Surrogate-model predictions

{"compound": "θ-Al2O3", "space_group": "C2/m", "system": "nearest-neighbour pair of one B atom in place of a host Al atom and the Ga-on-Al substitution", "method": "ML-estimated HSE06", "binding energy (positive if they attract) (B_Al(+1) + Ga_Al(0) → B_Al–Ga_Al(+1)) [eV]": 0.03}
{"compound": "monoclinic HfO2", "space_group": "P21/c", "system": "N at a site normally held by O and substitutional P on the O site side by side", "method": "ML-HSE06", "pair binding energy for a Fermi level at the host's own trapped hole's level [eV]": -3.4}
{"compound": "diamond cubic Si", "system": "N interstitial next to the Pt-on-Si substitution", "method": "ML-estimated HSE06", "energy lowering upon pairing, Pt_Si(0) + N_i(0) → Pt_Si–N_i(0) [eV]": 1.47}
{"compound": "wurtzite GaN", "space_group": "P63mc", "system": "interstitial Cl atom and the Be-on-Ga substitution side by side", "method": "ML-HSE06", "energy released by the reaction Be_Ga(-1) + Cl_i(+1) → Be_Ga–Cl_i(0) [eV]": 1.74}
{"compound": "monoclinic Ga2O3", "system": "interstitial Li adjacent to one H atom in an interstitial position", "method": "estimated HSE06", "binding energy when E_F lies at the host's own trapped hole's level [eV]": -0.23}
{"compound": "α-quartz SiO2", "space_group": "P3221", "system": "single As atom replacing Si and the B_Si substitutional defect side by side", "method": "surrogate HSE06", "pair binding energy at total charge +1 [eV]": 0.28}
{"compound": "4H-SiC", "space_group": "P63mc", "system": "substitutional carbon on the silicon sublattice next to substitutional tellurium on the carbon sublattice", "method": "ML-predicted HSE06", "binding energy (positive if they attract) (C_Si(0) + Te_C(0) → C_Si–Te_C(0)) [eV]": 2.16}
{"compound": "wurtzite AlN", "system": "nearest-neighbour pair of substitutional Si on the Al site and the As-on-N substitution", "method": "surrogate HSE06", "binding energy (positive if they attract) (As_N(0) + Si_Al(-1) → As_N–Si_Al(-1)) [eV]": 1.28}